Output of a DFT surrogate for possibly hypothetical materials (not first-principles results)

We ran ML-DFT (r2SCAN) on crystalline W₃ZrN₄ on top of amorphous zirconia (remark: a learned potential made the glass; this method failed a lab check) and found that its effective work function is 4.24 eV. We ran ML-DFT (r2SCAN) on Hf₃Bi on top of amorphous zirconia (remark: a learned potential made the glass; this method failed a lab check) and found that its effective work function is 3.64 eV. When crystalline SrWC₂ on top of amorphous hafnium oxide is calculated with ML-DFT (r2SCAN) (remark: a learned potential made the glass; this method failed a lab check), the effective work function is 3.64 eV. We ran ML-DFT (r2SCAN) on Mo₃Ru on top of amorphous zirconia, with 4.5 interfacial O atoms per nm² (remark: a learned potential made the glass; this method failed a lab check) and found that its effective work function is 4.38 eV.